ML-PBEsol+U gives AgTeO₄ [P2₁/c, No. 14] a birefringence of 0.57.
ML-r²SCAN and PBEsol+U gives ZnScAlS4 [Imma] a birefringence of 0.05.
ML-r2SCAN meta-GGA predicts that KPa₂O₅F [P4/mmm, No. 123] has a birefringence of 0.16.
ML-HSE06 hybrid DFT predicts that CsSbB₂O₆ [Pmn2₁, No. 31] has a birefringence of 0.06.
ML-HSE06 hybrid DFT predicts that Tl₂Hg(SeO₃)₂ [P-3m1, No. 164] has a birefringence of 0.08.
ML-HSE06 hybrid DFT predicts that Au₂MoO₄ (gold molybdenum oxide) [Pmna, No. 53] has a birefringence of 0.30.
ML-r²SCAN and r²SCAN+rVV10 gives ordered Ga₀.₂Al₀.₈Sb [Imm2, No. 44] a birefringence of 0.01.
ML-r²SCAN, of the electrons alone, at long wavelengths predicts that ordered Sn₀.₇₅Si₀.₂₅O₂ [I-42m, No. 121] has a birefringence of 0.05.
ML-r²SCAN+U, of the electrons alone, at long wavelengths gives YInTeO₆ [P-31c, No. 163] a birefringence of 0.10.
ML-r2SCAN meta-GGA predicts that Be₃Hf₂ZrN₆ (beryllium hafnium zirconium nitride) [P2₁, No. 4] has a birefringence of 0.14.
ML-r2SCAN meta-GGA predicts that RbInO₂ (rubidium indium oxide) [R-3m, No. 166] has a birefringence of 0.15.
ML-r²SCAN and r²SCAN+rVV10 gives Cd3ZnTe4 [P-43m] a birefringence of 0.00.
ML-r2SCAN meta-GGA predicts that AcMgZr₂Al₄B₃O₁₇ [P-1, No. 2] has a birefringence of 0.05.
ML-HSE06 hybrid DFT gives Ag₄CaSi₂S₇ [Cc, No. 9] a birefringence of 0.10.
ML-r2SCAN meta-GGA predicts that BaCa₂TlO₄F [Pc, No. 7] has a birefringence of 0.07.
ML-r²SCAN, of the electrons alone, at long wavelengths gives Sr₂₄Zn₃Hg₂₁Sb₃₂ (strontium zinc mercury antimonide) [C2, No. 5] a birefringence of 0.29.
ML-r²SCAN, of the electrons alone, at long wavelengths predicts that Ca3V2O8 [R-3m] has a birefringence of 0.02.
ML-HSE06 hybrid DFT predicts that SrMg₂Ti₂O₇ (strontium magnesium titanium oxide) [Imm2, No. 44] has a birefringence of 0.08.
ML-HSE06 hybrid DFT predicts that PtCrSbO6 [P42nm] has a birefringence of 0.20.
ML-HSE06 hybrid DFT gives Ca8N4S [F-43m] a birefringence of 0.00.
ML-r²SCAN+rVV10 and PBEsol predicts that Li₉GdSe₆ (lithium gadolinium selenide) [I4/m, No. 87] has a birefringence of 0.02.
ML-HSE06 hybrid DFT gives La₃Sb₅O₁₂ [I-43m, No. 217] a birefringence of 0.00.
ML-r²SCAN and r²SCAN+rVV10 predicts that Ba3ZnCa2S6 [Pca21] has a birefringence of 0.03.
ML-r²SCAN and r²SCAN+rVV10 predicts that Au₂SnS₃ (gold tin sulfide) [Cmc2₁, No. 36] has a birefringence of 0.31.
ML-HSE06 hybrid DFT predicts that BaTl₂As₄Au₂Se₁₀ [P-1, No. 2] has a birefringence of 0.31.
ML-HSE06 hybrid DFT predicts that Y₄CuBiO₈ (yttrium copper bismuth oxide) [Imma, No. 74] has a birefringence of 0.09.
ML-HSE06, on the structure from r²SCAN+U, of the electrons alone, at long wavelengths predicts that HfAs₃O₉ [R-3, No. 148] has a birefringence of 0.03.
ML-HSE06 hybrid DFT gives K₂SnCl₆ (potassium tin chloride) [P4/mnc, No. 128] a birefringence of 0.01.
ML-HSE06 hybrid DFT gives C10H14O2 [Pm] a birefringence of 0.15.
ML-r²SCAN, of the electrons alone, at long wavelengths gives SrCaHf₂O₆ (strontium calcium hafnium oxide) [Pca2₁, No. 29] a birefringence of 0.01.
ML-r²SCAN+U and HSE06 predicts that MnGeO4 [P21/c] has a birefringence of 0.21.
ML-HSE06, on the structure from r²SCAN+U, of the electrons alone, at long wavelengths predicts that Ti₁₀Mn₅Te₄Pb₆O₄₀ [P2₁/c, No. 14] has a birefringence of 0.07.